Rough figures, taken from calculations and perturbed at random

compound	space group	case	method	remark	result
3C-silicon carbide	-	aluminum–vacancy pair moving on the silicon sublattice, q = -2, unpaired electrons: 3	approximate DFT-r2SCAN	The lowest form has the vacancy as far from the guest as the definition allows, so they may repel, and be kept together only by the definition; If the spin changes on the way, to 1 unpaired electrons, the barrier in r2SCAN could be as low as 3.68 eV; If the spin changes on the way, to 1 unpaired electrons, the barrier in HSE06 could be as low as 3.61 eV	3D migration barrier 3.84 eV
monoclinic hafnia	-	Vac(O)–W(Hf)	approximate DFT-HSE06	-	ε(4+/3+) − Ev 2.27 eV
beta-gallium(III) oxide	C2/m, No. 12	Si(Ga)–Li(Ga)	approximate DFT-HSE06	-	binding energy of the complex ((Li(Ga)-Si(Ga))′ formed from Li(Ga)′′ + Si(Ga)^{•}, energy released on pairing) 1.26 eV
aluminum nitride	-	N(i)–Ge(Al)	approximate DFT-HSE06	-	binding energy of the complex ((Ge(Al)-N(i))^{•} formed from Ge(Al)^{•} + N(i)^{×}, energy released on pairing) -0.05 eV
alpha-aluminum oxide	-	Y(Al)–C(Al)	approximate DFT-HSE06	-	binding energy of the complex ((C(Al)-Y(Al))^{×} formed from C(Al)^{×} + Y(Al)^{×}, energy released on pairing) 0.25 eV
h-BN	P63/mmc	Mg on B's site next to a vacancy of N	approximate DFT-HSE06	-	binding energy of the complex ((Mg(B)-Vac(N))^{•} formed from Mg(B)^{×} + Vac(N)^{•}, energy released on pairing) 3.76 eV
silicon	-	Ge(Si)–Au(Si)	approximate DFT-HSE06	-	binding energy of the complex ((Au(Si)-Ge(Si))^{×} formed from Au(Si)^{×} + Ge(Si)^{×}, energy released on pairing) -0.36 eV
gallium nitride	-	S(N)–In(Ga)	approximate DFT-HSE06	-	binding energy of the complex (Fermi energy at mid-gap, energy released on pairing) 0.17 eV